Estimates, from a fitted model

For each compound: ML-estimated formation enthalpy per atom [eV/atom]; ML-estimated bulk modulus B [GPa]; ML-estimated thermal conductivity k [W/(m K)]; ML-estimated volume per atom [Å³]; ML-estimated Debye temperature [kelvins]
Mn2FeO6 -1.72 174 8.7 9.81 600
ZnFe -0.04 119 41.2 12.98 372
Li$_{2}$PbWBr$_{2}$O$_{10}$ -1.15 40.2 1.00 14.09 256
ErAlI$_{6}$ -1.17 11.9 0.66 40.6 110
MnAg$_{2}$SnSe$_{4}$ -0.42 45.1 0.66 26.6 171
ZrPd3NiP3 -0.78 158 12.1 14.40 302
Tm$_{3}$Mg$_{3}$Sc$_{2}$Au$_{6}$ -0.77 96 21.5 20.4 213
SrPtF$_{6}$ -2.54 25.6 1.12 14.33 203